Surrogate-model predictions

With ML-estimated HSE06, we obtain for the Mg–Li complex (Mg_Sn–Li_i) in rutile SnO2 (remark: shallow levels aren't counted) a transition level above valence band (0/-1) of 0.74 eV.

With estimated HSE06, we obtain for the Cl–F complex (Cl_i–F_i) in wurtzite BeO (remark: shallow levels aren't counted) a transition level above valence band (+2/+1) of 0.4 eV.

With ML-estimated HSE06, we obtain for the Cd–Ge complex (Cd_Al–Ge_Al) in theta-Al2O3 (space group C2/m) (remark: shallow levels aren't counted) a transition level above valence band (0/-2) of 5.64 eV.

With estimated HSE06, we obtain for the Sc–F complex (Sc_C–F_i) in diamond (C) (remark: shallow levels aren't counted) a transition level above valence band (-1/-2) of 3.83 eV.

Calculations on the Y–vacancy complex (Y_Ga–V_Ga) in cubic GaAs with ML-predicted HSE06 (remark: shallow levels aren't counted) yield a transition level above valence band (-2/-3) of 0.72 eV.

Calculations on the F–Mn complex (F_i–Mn_i) in wurtzite ZnO with ML-predicted HSE06 (remark: shallow levels aren't counted) yield a transition level above valence band (+3/+2) of 0.44 eV.

With estimated HSE06, we obtain for the Al–Li complex (Al_Zr–Li_i) in monoclinic ZrO2 (space group P21/c) (remark: shallow levels aren't counted) a transition level above valence band (+1/0) of 0.67 eV.

With estimated HSE06, we obtain for the Nb–Si complex (Nb_B–Si_As) in cubic BAs (space group F-43m) (remark: shallow levels aren't counted) a transition level above valence band (+1/0) of 1.08 eV.

Calculations on the Ta–Cu complex (Ta_Hf–Cu_i) in monoclinic HfO2 with ML-estimated HSE06 (remark: shallow levels aren't counted) yield a transition level above valence band (-1/-2) of 5.43 eV.

Calculations on the K–N complex (K_Si–N_O) in sinoite (Si2N2O) with ML-predicted HSE06 (remark: shallow levels aren't counted) yield a transition level above valence band (+2/+1) of 0.78 eV.

Calculations on Be on Ga's site next to interstitial Co in beta-Ga2O3 (space group C2/m) with ML-HSE06 (remark: shallow levels aren't counted) yield a transition level above valence band (+1/0) of 3.12 eV.

Calculations on the In–vacancy complex (In_B–V_N) in h-BN (space group P63/mmc) with ML-HSE06 (remark: shallow levels aren't counted) yield a transition level above valence band (0/-1) of 3.79 eV.

With ML-predicted HSE06, we obtain for substitutional In paired with interstitial vanadium in diamond-cubic Ge (space group Fd-3m) (remark: shallow levels aren't counted) a transition level above valence band (+1/0) of 0.55 eV.

With ML-estimated HSE06, we obtain for interstitial Cr next to interstitial Li in HfZrO4 (space group Pc) (an ordered alloy) (remark: shallow levels aren't counted) a transition level above valence band (+1/0) of 4.66 eV.

With ML-HSE06, we obtain for the Li–Si complex (Li_Ge–Si_Ge) in hexagonal GeO2 (remark: shallow levels aren't counted) a transition level above valence band (-2/-3) of 3.49 eV.

With estimated HSE06, we obtain for Ca on Mo's site next to Sr on Mo's site in 2H-MoS2 (space group P63/mmc) (remark: shallow levels aren't counted) a transition level above valence band (-1/-2) of 0.81 eV.